| Crystal | Theory | Unrelaxed work of separation [J/m²] |
|---|---|---|
| 1T-TaSe2–1L-WSe2 interface | ML-r2SCAN+rVV10 | 0.3 |
| Au(100)–1L-SnO interface | ML-r2SCAN+rVV10 | 1.3 |